Surrogate-model predictions

Q: What does ML-predicted HSE06 give for P_int with charge +1 in SiC [P63mc] (4H)?
A: The migration enthalpy is 1.76 eV.

Q: What does estimated HSE06 give for Sb migration by the vacancy mechanism in ZnTe [F-43m] (zinc-blende, on Zn's site, paired with a vacancy of Zn, charge -1)?
A: The long-range migration barrier is 1.51 eV.

Q: What does ML-estimated HSE06 give for migration of interstitial cobalt in Y2O3 [Ia-3] (bixbyite, charge +2)?
A: The long-range migration barrier is 1.16 eV.

Q: What does surrogate r2SCAN give for the C interstitial in the +4 charge state in AlN (wurtzite)?
A: The activation energy for migration is 1.88 eV.